Machine-learning estimates, not calculations

| formula | space group | system | method | remark | result |
|---|---|---|---|---|---|
| β-Si3N4 | - | In at a site normally held by Si in the first coordination shell of the Na-on-Si substitution | surrogate HSE06 | shallow levels aren't counted | thermodynamic +1/0 level above the valence band 0.32 eV |
| zinc-blende GaAs | - | one O atom in place of a host As atom directly beside the O_As substitutional defect | ML-estimated HSE06 | - | binding energy with the Fermi level at the conduction band's bottom 0.4 eV |
| polar orthorhombic HfO2 | Pca21 | C_O-Ni_Hf complex | estimated HSE06 | shallow levels aren't counted | ε(0/-1) above the valence band maximum 3.74 eV |
| monoclinic ZrO2 | P21/c | Al_Zr-Co_i complex | estimated HSE06 | shallow levels aren't counted | -1/-2 level relative to the VBM 5.07 eV |
| α-Al2O3 | - | Cd_Al-V_Al pair with charge -4 | surrogate HSE06 | - | migration barrier 2.45 eV |
| quartz-type GeO2 | - | Mn_Ge-Co_i pair | estimated HSE06 | - | binding energy (positive if they attract) (Mn_Ge(+1) + Co_i(+2) → Mn_Ge–Co_i(+3)) -1.26 eV |
| c-In2O3 | - | F_i-O_i complex | ML-HSE06 | - | complex binding energy with E_F at the host's own trapped hole's level 0.09 eV |
| hafnon (HfSiO4) | - | P_Hf-Re_Hf complex | estimated HSE06 | shallow levels aren't counted | +4/+3 thermodynamic level below the CBM 5.79 eV |